A fitted model's guesses for materials that may not exist:

monoclinic NH4Zn(NH3)PO4 in P21/c, #14 by ML-r2SCAN+rVV10 => hole mass 9.4 m_e
Ag2InTlO4 in P2/m by ML-r2SCAN, averaged at 300 K, over all directions => mean hole mass 1.27 mₑ
monoclinic InPoBi3S4Br5 in Cc, #9 by ML-HSE06 with spin-orbit coupling where it matters, averaged at 300 K, over all directions => mean hole mass in HSE06 2.82 mₑ
trigonal CeThZr4O12 in P-3m1, #164 by ML-r²SCAN => hole mass 1.86 m_e
monoclinic SrCu2F6 in C2/m, #12 by ML-r2SCAN+U => hole mass 21.5 m_e
orthorhombic RbPaUO6 in Imma, #74 by ML-r²SCAN => hole mass 2.54 m_e
Cs3Na3Te2S7 in Pnma by ML-r2SCAN+rVV10 => hole mass 4.2 m_e
monoclinic K3Na2B5O10 in P2/c, #13 by ML-r²SCAN => hole mass 10.1 m_e
rhombohedral Sc3AuO6 in R3, #146 by ML-r²SCAN => hole mass 3.4 m_e
monoclinic Ba2Ti3O8 in C2/c, #15 by ML-r²SCAN => hole mass 4.0 m_e
monoclinic AgAlP2Se6 in C2, #5 by ML-r2SCAN+rVV10 => hole mass 0.91 m_e
B2 LiCl by ML-r²SCAN => hole mass 1.23 m_e